Properties predicted by machine learning for known or invented materials (not simulated directly)

| Crystal | Space group | Theory | Result |
|---|---|---|---|
| Y<sub>2</sub>ZrGeN<sub>2</sub> | No. 194 | ML-HSE06 | predicted band gap 0.00 eV |
| ZrNiRh<sub>2</sub>Cu | No. 123 | ML-r2SCAN | energy of formation -0.47 eV/atom |